## Ccce AuSn4 (110) on top of Cmc2_1 Gd3GaO6 (110)
ML-r2SCAN+rVV10 with HSE06 band edges results
remark: this method failed a lab check; 4f levels left out
hole barrier: 3.39 eV

## Au2Nb3Bi3 in Pmm2
ML-r2SCAN results
resistivity times mean free path along worst axis: 57 ×10⁻¹⁶ Ω m²